A fitted model's guesses for materials that may not exist:

ML-DFT-r2SCAN run on Ca₄Al₂O₇ (space group No. 46) finished: Poisson ratio = 0.261
ML-r2SCAN+U run on Tm₂Hf₂O₇ (space group No. 227) (remark: 4f levels left out) finished: predicted band gap volume deformation potential = 2.24 eV
ML-DFT-r2SCAN run on Ta₉TiZn₂Ir₅ (space group No. 146) finished: Debye temperature (ΘD) = 330 K
ML-r2SCAN shifted to the HSE06 gap run on Na4TiOsO6 (space group P21/m) finished: energy at which direct absorption first reaches 10 per micrometre = 2.54 eV
ML-r2SCAN shifted to the HSE06 gap run on AsVO₅ (space group No. 19) finished: energy at which direct absorption first reaches 10 per micrometre = 4.20 eV
ML-DFT-HSE06 run on RbNa2UCl6 (space group R3) finished: birefringence = 0.005
ML-r2SCAN+rVV10 run on Ba3PuY3Te8 (space group R-3m) finished: total DOS at the Fermi energy calculated with SOC = 0.360 per eV per atom
ML-DFT-r2SCAN run on Hf₃Te₄ (space group No. 176) finished: root mean square (RMS) electron velocity on the Fermi surface = 3.31 ×10⁵ m/s
ML-r2SCAN+rVV10 run on V-terminated V₂AlC(0001)/Au(001) interface (remark: this method failed a lab check) finished: metal–substrate work of adhesion Wa (not exceeding 2σ_metal) = 2.73 J/m2
ML-r2SCAN+U run on CdCo₂O₄ (space group No. 227) finished: crystal density = 6.73 g/cm^3
ML-DFT-r2SCAN run on Ca₂PuF₈ (space group No. 12) finished: E_form (SOC) = -3.77 eV/atom
ML-DFT-r2SCAN run on Zr₂V₃Cr (space group No. 166) finished: transport spin polarisation = 3 %
ML-DFT-r2SCAN run on Pd₂Pt₃Ga (space group No. 12) finished: opaque-surface solar absorptance α_sol = 29.2 %
ML-r2SCAN+U run on MnH₄ (space group No. 88) finished: largest phonon band gap = 865 cm⁻¹
ML-r2SCAN+U+rVV10 and HSE06 run on Sr₂FeO₃Cl (space group No. 129) finished: ionic contribution to the dielectric constant = 11.0
ML-DFT-r2SCAN run on Bi₇Ta₃W₄O₃₀ (space group No. 2) finished: predicted band gap with SOC = 2.66 eV